Estimates, from a fitted model

Each compound, then its ML-estimated Debye θ [K]
LaGa5Co: 362
DyGa5Co: 371
BaY2FeO5: 404
Cd3NSn: 177
Pr7Pt3: 165
P6/mmm SmB2Ni3: 497
PrSbSe: 241
SmCu4Ag: 272
TbFe9Ge4: 384
BaSbNi: 204
Pa-3 AgTe2: 162
V0.55Cr0.45O2: 541
Eu2SrMn6As6: 259
CaMgSb: 284
GaHo2Ni2: 268
La(AlPd)2: 217
Ba5Au2Ag: 119
Nd4Ti5Ge13Hf6: 343
TaCo2P12: 622
Gd2GaCoO6: 460
Zn2Fe: 333
LuIn2Pd5: 251
BaPt2P2: 249
NaTe3I12Br: 109